Q: What does ML-DFT (r2SCAN) give for tetragonal PdAu6Tl [I4/mmm]?
A: The predicted band gap is 0.00 eV.